A fitted model's guesses for materials that may not exist

| Formula | Space group | Case | Theory | Activation energy for migration [eV] |
|---|---|---|---|---|
| C10H14CoN2O10P2 | P2_1/c, No. 14 | O vacancy diffusion, ion charge: -2, path: the easiest | ML-r2SCAN on a learned potential's paths | 1.2 |
| Sn4Am3BiO14 | R-3m, No. 166 | migration of the Am interstitial, ion charge: 3, path: the easiest | ML-r2SCAN on a learned potential's paths | 2.2 |
| Hf7Ca2O16 | R-3, No. 148 | Ca vacancy diffusion, ion charge: 2, path: the easiest | ML-HSE06 on a learned potential's paths | 1.3 |
| Si3O4 | P2_1/c, No. 14 | O vacancy diffusion, ion charge: -2, path: the easiest | ML-r2SCAN+rVV10 on a learned potential's paths | 1.3 |
| Sn2NiLiO6 | C2/c, No. 15 | migration of the Li interstitial, ion charge: 1, path: the easiest | ML-r2SCAN+U on a learned potential's paths | 0.5 |
| MoK3O5 | P2_1/c, No. 14 | K vacancy diffusion, ion charge: 3, path: the easiest | ML-r2SCAN+U on a learned potential's paths | 0.5 |
| LaU3Sn20 | P6/mmm | Sn migration by the vacancy mechanism, path: the easiest | ML-r2SCAN on a learned potential's paths | 0.4 |
| SnPbNi2S4 | I-42m, No. 121 | migration of the Ni interstitial, ion charge: 1, path: the easiest | ML-HSE06 on a learned potential's paths | 0.7 |
| MoAl2CaO7 | P2_1/m, No. 11 | Ca vacancy diffusion, ion charge: 2, path: the easiest | ML-r2SCAN on a learned potential's paths | 2.5 |
| AlY3B7 | Cmcm, No. 63 | migration of the B interstitial, path: the easiest | ML-r2SCAN on a learned potential's paths | 0.5 |
| RhFe2B2 | Cmmm, No. 65 | B vacancy diffusion, path: the easiest | ML-r2SCAN on a learned potential's paths | 0.8 |
| AuBS2 | I-42d, No. 122 | migration of the B interstitial, ion charge: 1, path: the easiest | ML-r2SCAN on a learned potential's paths | 0.7 |